Machine-learning estimates, not calculations

beta-Ga2O3 [#12], Sn-for-Ga substitution next to a Cu interstitial defect by ML-estimated HSE06 → binding energy Eb ((Sn_{Ga}-Cu_{i})^{3+} formed from Sn_{Ga}^{+} + Cu_{i}^{2+}, positive if bound) -0.85 eV
4H-SiC [#186], Fe-for-C substitution next to a Ge-for-Si substitution by ML-estimated HSE06 → binding energy Eb (neutral defects, positive if bound) 0.15 eV
zinc-blende GaAs [#216], As-on-Ga antisite next to a Ta-for-Ga substitution by ML-HSE06 (remark: shallow levels aren't counted) → E(3+/2+) - E_VBM 0.06 eV
MgO [Fm-3m], Al on Mg's site next to Te on O's site by surrogate HSE06 → binding energy Eb ((Al_{Mg}-Te_{O})^{+} formed from Al_{Mg}^{+} + Te_{O}^{0}, positive if bound) 0.44 eV
zinc-blende GaP [#216], interstitial Sb (Sb_{i}) diffusion, q=+3 by ML-predicted r2SCAN → migration barrier 1.59 eV
wurtzite AlN [#186], Ag-for-Al substitution next to a S-for-N substitution by ML-estimated HSE06 → binding energy Eb ((Ag_{Al}-S_{N})^{+} formed from Ag_{Al}^{0} + S_{N}^{+}, positive if bound) 0.71 eV
HfZrO4 [#7], Ga-for-Zr substitution next to a Ti-for-Zr substitution, ordered alloy structure by surrogate HSE06 → binding energy Eb ((Ga_{Zr}-Ti_{Zr})^{0} formed from Ga_{Zr}^{0} + Ti_{Zr}^{0}, positive if bound) 0.22 eV
ZnO [P63mc], Ti migration by the interstitial mechanism, wurtzite, charge +4 by estimated r2SCAN → migration barrier 1.46 eV
α-quartz SiO2 [P3221], Sr on Si's site next to Zr on Si's site by estimated HSE06 → binding energy Eb (Fermi energy at mid-gap, positive if bound) 0.1 eV
2H-MoS2, Zn-for-Mo substitution next to a S vacancy by ML-estimated HSE06 (remark: shallow levels aren't counted) → E(2-/3-) - E_VBM 1.27 eV
diamond-cubic C [#227], interstitial Cr (Cr_{i}) diffusion, q=+1 by ML-predicted r2SCAN → migration barrier 2.05 eV
rutile SnO2 [#136], C-for-O substitution next to a Sn vacancy by ML-estimated HSE06 → binding energy Eb (neutral defects, positive if bound) 7.64 eV
sphalerite ZnSe, Sr-for-Zn substitution next to a Se vacancy by estimated HSE06 → binding energy Eb ((Sr_{Zn}-V_{Se})^{0} formed from Sr_{Zn}^{0} + V_{Se}^{0}, positive if bound) 0.77 eV
theta-Al2O3, In-for-Al substitution next to a F interstitial defect by estimated HSE06 (remark: shallow levels aren't counted) → donor ionization energy (+/0) 6.03 eV
zinc-blende ZnS [F-43m], Zr on Zn's site next to interstitial F by ML-estimated HSE06 → binding energy Eb ((Zr_{Zn}-F_{i})^{-} formed from Zr_{Zn}^{0} + F_{i}^{-}, positive if bound) 0.47 eV
hexagonal La2O3 [#164], S-for-O substitution next to a Co interstitial defect by ML-HSE06 → binding energy Eb ((S_{O}-Co_{i})^{2+} formed from S_{O}^{0} + Co_{i}^{2+}, positive if bound) 0.38 eV